Estimates, from a fitted model

For each compound: ML-estimated photoemission threshold [eV]; ML-estimated linear coefficient of thermal expansion [10⁻⁶ K⁻¹]
LiK2Sb = 2.88 31.8
LiMn2GaSnS6 = 6.17 9.8
BaCoSeF = 3.98 16.9
SbCl = 5.77 32.7
TeBr2 = 6.25 32.1
Ge3CS3 = 5.64 14.8
Cs5MnBr7 = 5.78 37.0
C0.96B0.04 = 4.71 3.5
Cs5As3Cl14 = 6.50 38.6
LaCd9P7 = 4.91 13.3
Sr0.46Ba0.54TiS3 = 5.57 19.1
Rb3ZnInGa2S7 = 5.83 19.4
BaGe2Sb2 (P42mc) = 3.69 13.0
In0.01Ga0.99N = 6.53 3.8
C4Cl2P4PtRb2 = 5.75 27.6
F = 11.58 44.1
Ba3Sr2Ho3Si2N9 = 2.57 9.8
Li5HfAs3 = 3.97 19.1
MnH3O5 = 8.80 25.7
Rb3Nd2I9 = 6.12 31.0
CrN2 = 5.06 6.1
Rb2AgBi0.87Sb0.13Br6 = 6.32 25.1
GeH5CN2Cl3 = 7.39 27.7
Hf4CdHgSe4N4 = 5.75 6.7
FeH5CBr3N2 = 5.61 24.5
BaMnSCl = 4.78 18.2
NiAsO3 = 7.25 10.6
tetragonal BaZnSeF (P4/nmm) = 4.78 18.2
Rb2PtBr6 = 6.92 42.4
SnSb3Cl11 = 7.42 27.6
ordered SnSe0.5S0.5 = 4.91 15.3
CaGa2SiS6 = 7.03 10.4